Calculated results with some random noise added

* monoclinic hafnium(IV) oxide (P21/c, monoclinic), Hf-site Y complexed with Hf-site Mg: approximate HSE06 hybrid DFT binding energy Eb (isolated defects minus complex) for neutral pair from neutral constituents 0.49 eV
* 4H-carborundum (P63mc, hexagonal), C-site P complexed with C-site Cl: approximate HSE06 hybrid DFT (0/+) CTL above the VBM 2.86 eV